Estimated by a model fitted to DFT

According to surrogate r²SCAN+rVV10, Im-3m Nb(111) on I4/mcm Mo5Si3(101) has a work of separation of 4.51 J/m^2.